Rough figures, taken from calculations and perturbed at random.

Note on Y migration by the vacancy mechanism in TiO2 (P42/mnm, rutile, on Ti's site, paired with a vacancy of Ti, charge -5) (remark: The guest and the vacancy have formal charges of one sign, so they may repel, and be kept together only by the definition): max. ETS over solute jumps with approximate HSE06 is 1.5 eV.
The approximate r2SCAN max. ETS over solute jumps for diffusion of Pt-site Al via Pt vacancies in Pt is 1.0 eV.
In this work, the max. ETS over solute jumps for diffusion of Ni-site Ge via Ni vacancies in Ni at the approximate r2SCAN level is 0.16 eV.
With exchange and correlation described by approximate HSE06, the max. ETS over solute jumps for diffusion of Si-site Sb via Si vacancies in 3C-SiC (neutral, unpaired electrons: 1) is 4.35 eV.
The value we adopt for the approximate r2SCAN max. ETS over solute jumps of diffusion of Si-site B via Si vacancies in 3C-SiC (neutral, unpaired electrons: 1) is about 6.0 eV.
For the max. ETS over solute jumps of diffusion of Ti-site Sn via Ti vacancies in anatase TiO₂ (-4 charge state) (remark: The r2SCAN search in 96 sites also met a path whose top is at only about 2.1 eV), approximate r2SCAN yields 2.7 eV.
The table lists the approximate r2SCAN max. ETS over solute jumps for diffusion of Zr-site Sr via Zr vacancies in monoclinic ZrO₂ (-6 charge state) (remark: The guest and the vacancy have formal charges of one sign, so they may repel, and be kept together only by the definition) as 1.73 eV.
For diffusion of B-site Si via B vacancies in zinc-blende BN (-2 charge state), the approximate HSE06 max. ETS over solute jumps is about 1.42 eV.
Next is Mg migration by the vacancy mechanism in Ag (Fm-3m, fcc, on Ag's site, paired with a vacancy of Ag), where approximate r2SCAN puts the max. ETS over solute jumps at about 0.39 eV.
